A fitted model's guesses for known or invented materials (not simulated directly):

the Zn0.5Mg0.5S0.5Se0.5–ZnMgSe (Zn content 75%) heterointerface, strained to GaAs (001) was studied in ML-HSE06+SOC (remark: this method failed a lab check), where its conduction band offset of the second layer with respect to the first layer equals -0.2 eV. Within ML-r2SCAN, the InP(110)/PtAl2 interface is found to have an interface energy of 0.8 J/m2. Within ML-r2SCAN with HSE06 band edges, a Mn-for-Al substitution in Mg-Ti-Ir-Al compound MgTiIrAl (F-43m) (in the growth that favours it most) (remark: further charges may be stable) is found to have a formation energy for EF in the middle of the band gap of 0.3 eV. Within ML-r2SCAN+rVV10 with HSE06 band edges, P-4m2 CdZnTe2(001) [zincblende (100)] on Pnma LaAsTe(100) is found to have a valence band offset of the film with respect to the substrate of -0.5 eV. amorphous SiO2/HfO2 with an oxide layer of 75% Ag and 25% Sc was studied in ML-r2SCAN (remark: a learned potential made the glass; this method failed a lab check; the HfO2 is largely crystalline), where its threshold-voltage change (ΔVTH) equals -0.85 V. Within ML-RPBE, the (0001) surface plane of Ba-Mg-Sc compound BaMg6Sc4 (P-6m2) is found to have a DFT-RPBE OH adsorption energy of -2.1 eV. Within ML-r2SCAN, ordered RbGa2.5In1.5 (Ibam) is found to have an enthalpy of formation of -0.2 eV atom⁻¹. Within ML-r2SCAN, the (013) surface of ScVMn (Imma) is found to have an E_vac − EF of 3.6 eV. Within ML-PBEsol, the (100) surface of K2MoO4 (Fd-3m) is found to have an ionization potential (IP) of 5.9 eV. AlAs0.125Sb0.875/In0.1875Al0.8125As0.1875Sb0.8125 on InAs(001) was studied in ML-HSE06+SOC (remark: this method failed a lab check), where its conduction band offset of the second layer with respect to the first layer equals 0.0 eV. Ba2B3IrO5 (Ibam) was studied in ML-r2SCAN+rVV10, where its CBM effective mass equals 0.9 m₀. Mg2GeS4(100) (I-42m) was studied in ML-r2SCAN, where its surface energy per unit area equals 0.5 J/m2. Cs3PmCo2Cl10 (I4/mmm) was studied in ML-HSE06 (remark: 4f levels left out), where its estimated electronic band gap equals 4.3 eV. amorphous Ge14Sb3Te74Se9 was studied in ML-HSE06 (remark: a learned potential made the glass), where its estimated gap without tail states equals 1.3 eV. Within ML-HSE06+SOC, the GaAsSb (Sb content 62.5%)–InGaP (In content 93.75%) heterointerface, strained to Si0.5Ge0.5 (001) (remark: this method failed a lab check) is found to have a valence band offset of the first layer with respect to the second layer of 1.1 eV. amorphous Ta–Al–La–O (21.6 at.% Ta, 6.6 at.% Al, 3.1 at.% La and 68.7 at.% O) was studied in ML-r2SCAN (remark: a learned potential made the glass), where its ε(0) equals 16.